# Estimates from a network trained on simulations (not simulated directly)

ML-DFT-r2SCAN run on hexagonal Au₂Ir₃Y (P6/mmm), (112̄1)-oriented surface finished: workfunction = 4.76 eV
ML-DFT-r2SCAN run on cubic AuAgTi₆ (Pm3̄), (211)-oriented surface finished: workfunction = 3.74 eV